# Learned estimates of DFT results for real and hypothetical materials (not simulated directly)

When a-Mg19.7Si17.6Ti3.7O52.5N6.5 is calculated with an ML model of a learned potential, the density is 2.81 g/cm³.
We ran ML-r2SCAN on Ca9Al22Zn9Ga4 (space group P-4m2, tetragonal) and found that its plasma frequency is 3.73 eV.
When Ga14ZrTa (space group Amm2, orthorhombic) is calculated with ML-r2SCAN, the formation energy is -0.09 eV/atom.
We ran ML-r2SCAN on Mg3SbP (space group C2/m) and found that its electronic permittivity by r2SCAN is 8.9.